The numbers that follow are not calculations or measurements: all are machine-learned estimates of what the specified method would give. Some random noise has been added.

For a system consisting of Rh(001) on ScPO₄(100) with O at a dose of 7.9e14 cm^-2 trapped beneath the film (remark: this method failed a lab check: a work of adhesion's change between two substrates), the surrogate r2SCAN+rVV10 separation energy per unit area (after relaxation, impurity kept on the side that minimizes the energy) is 0.81 J/m2.
According to surrogate DFT (r2SCAN), the interface segregation energy (referenced to the dopant inside the semiconductor, negative if the best interface site attracts it) for one Zn atom in an interstitial position at the interface of Si(110) with an overlayer of TaB₂ (remark: an idealized interface) equals -1.9 eV.
Surrogate hybrid DFT (HSE06) | the dopant-decorated vacancy PV in Ge (germanium) with one Pd atom in an interstitial position attached (remark: all defects neutral) | interstitial trapping energy | 3.4 eV
Property: pair binding strength (energy by which the neutral pair lies below its separate neutral constituents); system: substitutional Au on the Mo site next to the Nb_Mo substitutional defect in 1L MoS₂; surrogate hybrid DFT (HSE06) value: 0.98 eV.
The association energy for neutral pair from neutral constituents (isolated defects minus complex) that surrogate hybrid DFT (HSE06) assigns to the complex formed by F incorporated on the S sublattice and C in an interstitial position (F_S–C_i) in 2H-WS2 (P6_3/mmc, No. 194) is 2.7 eV.
Question: For interstitial Cu at the junction of La and Ge(110) (remark: an idealized interface), what is the segregation energy (final minus initial energy as the dopant leaves the semiconductor interior for the best interface site) in surrogate DFT (r2SCAN)? Answer: -2.53 eV.
In the case of one As atom in place of a host Si atom at the a-SiO₂/SiGe₃(001) interface (remark: an idealized interface; a learned potential made the glass), the interfacial segregation energy from surrogate DFT (r2SCAN) is -0.6 eV.
The surrogate DFT (r2SCAN) result for the segregation energy (minimum dopant energy over interface sites minus its energy within the semiconductor) of the Mo interstitial at the Ni₅Ga₃ (relaxed from COD 1523251)/Si(111) interface (remark: an idealized interface) is -2.3 eV.
At the surrogate hybrid DFT (HSE06) level, the binding energy (energy cost of separating the pair) for neutral defects for Cu on Al's site next to Ge on Al's site in zinc-blende AlAs (F-43m) is 2.0 eV.
As for the AgMg(110)/MoB₂(101̄4) junction incorporating C at 1/2 monolayer coverage (remark: not checked against measurements), the relaxed separation energy per unit area with surrogate DFT (r2SCAN) comes out at 2.4 J/m2.
